| formula | symmetry | theory | remark | estimated electronic band gap [eV] |
|---|---|---|---|---|
| KLi2F6 | P42/mnm, #136 | ML-PBE0 | - | 3.94 |
| PtMg2Na2H6 | Pnma, #62 | ML-HSE06 | - | 2.41 |
| GaCu14Si | Amm2, #38 | ML-HSE06 | - | 0.00 |
| CrCuK2F6 | Fm-3m, #225 | ML-HSE06 | - | 2.62 |
| Zr11ScNaO23 | P1, #1 | ML-HSE06 | - | 1.85 |
| Cs2HfZn3HgTe7 | P2/c | ML-HSE06 | - | 1.39 |
| Ca4SiN4 | P21/c | ML-HSE06 | - | 2.42 |
| Mo2S13P3 | P63, #173 | ML-HSE06 | - | 2.38 |
| As4Te3Zn3 | Cm | ML-QSGW | - | 1.37 |
| ReO2F3 (rhenium dioxide trifluoride) | P21/c, #14 | ML-HSE06 | - | 5.30 |
| UPbBa2S6 | C2/m, #12 | ML-HSE06 | - | 1.66 |
| SrYb(CN2)Cl2 | Cm | ML-HSE06 | - | 2.87 |
| AgIBr5 | Amm2, #38 | ML-HSE06 | - | 0.30 |
| Ga2InAlSb4 | I-42m, #121 | ML-HSE06 | - | 0.91 |
| ScBi3Si6O18 | P3, #143 | ML-G0W0 with spin-orbit coupling | - | 5.70 |
| Be2CdS3 | Cmc21, #36 | ML-HSE06 | - | 4.17 |
| C9H4CoN2O4 | P21/c | ML-HSE06 | - | 3.30 |
| Te5Bi3 | P63/mcm, #193 | ML-HSE06 | - | 0.00 |
| Rb4PH2I3 | Fmm2 | ML-HSE06 | - | 3.41 |
| MoV6Ra3O21 | P1, #1 | ML-GW (G₀W₀@r²SCAN) | - | 4.61 |
| BaSm2Si9PtO22 | C2, #5 | ML-GW (G₀W₀@r²SCAN) | 4f levels left out | 4.98 |
| Gd3Y4ScO12 | P-1 | ML-HSE06 | - | 5.94 |
| Bi2Na5Rb5S8 | Pbcm, #57 | ML-HSE06 | - | 2.86 |
| Na21CaZr12O35(AsO2) | Cm | ML-GW (G₀W₀@r²SCAN) | - | 5.10 |
| Li4TlBiO6 | C2 | ML-HSE06 | - | 2.69 |
| YAl3Te6 | P-31c | ML-G0W0 with spin-orbit coupling | - | 2.70 |
| BeHo6S5 | C2/m, #12 | ML-HSE06 | 4f levels left out | 0.00 |
| K4BaSi3O9 | Ama2 | ML-HSE06 | - | 5.98 |
| Y3Yb2B3O12 | C2, #5 | ML-HSE06 | - | 4.62 |
| Bi2Hg2VO6 | Im-3m, #229 | ML-HSE06 | - | 0.13 |
| TaGaAgLaO6 | P21, #4 | ML-HSE06 | - | 4.54 |
| AlBrH3AsO4 | P3, #143 | ML-HSE06 | - | 5.73 |